Rough figures, taken from calculations and perturbed at random.

Density functional theory with approximate DFT-r2SCAN puts the free energy of segregation to grain boundaries for Ir solute in Ti at 550 K at -0.5 eV.
The value we adopt for the approximate DFT-r2SCAN segregation energy (from the interior of Si0.5Ge0.5) of Si0.5Ge0.5 on (110) Si with Bi substitution for either Ge or Si at the interface (incorporated dose: 0.6x10^14 at/cm2) (remark: the alloy is an ordered stand-in) is about -0.02 eV.
Note that the approximate DFT-r2SCAN binding energy (positive if they attract) (Re_Mo(+1) + H_i(+1) → Re_Mo–H_i(+2)) for the rhenium-hydrogen pair (Re_Mo–H_i) in molybdenite (MoS2) (P63/mmc, hexagonal) (remark: the donor level of Re_Mo is probably too deep) is about -0.50 eV.
This section concerns an InxGa1−xAs (x = 0.9375)/AlAs1−xSbx (x = 0.875) heterostructure (substrate: GaSb(001)), whose hole barrier from the first layer into the second in approximate HSE06 + spin-orbit coupling is -0.04 eV.
[approximate DFT-r2SCAN] The segregation energy (from the interior of GaN) for B substituting for Al or Ga at the AlN/GaN(0001) interface (incorporated dose: 0.71x10^14 at/cm2) is about 0.0 eV.
The approximate DFT-r2SCAN data give the segregation energy at the deepest site for Y solute in Co at 450 K as -3.48 eV.
Next is Pd in Ni at 550 K, where approximate DFT-r2SCAN puts the free energy of segregation to grain boundaries at about -0.50 eV.
Density functional theory with approximate DFT-HSE06 puts the metastable transition level below conduction band (+1/0) for the germanium-lithium pair (Ge_Si–Li_i) in alpha-quartz SiO2 at 1.94 eV.
For 1L-MgBr2/1L-BiITe (remark: this method failed a lab check: barrier for holes), the approximate r2SCAN+rVV10 with HSE06 band edges hole barrier from the lower sheet into the upper is 2.36 eV.
System: the 1L SnS2/Ru(0001) interface (remark: the sheet didn't stay whole); functional: approximate r2SCAN+rVV10; unrelaxed work of separation: about 5.90 J/m².
Our approximate DFT-r2SCAN estimate of the segregation energy at the deepest site for Sb solute in Ru at 500 K is -0.98 eV.
Method: approximate DFT-r2SCAN; property: migration barrier (along [0 0 1]); structure: W migration by the interstitial mechanism in ZrSiO4 (I41/amd, zircon-type, charge +2, unpaired electrons: 2) (remark: If the spin changes on the way, to 0 unpaired electrons, the barrier in r2SCAN could be as low as 0.99 eV; If the spin changes on the way, to 0 unpaired electrons, the barrier in HSE06 could be as low as 1.05 eV); value: 1.28 eV.
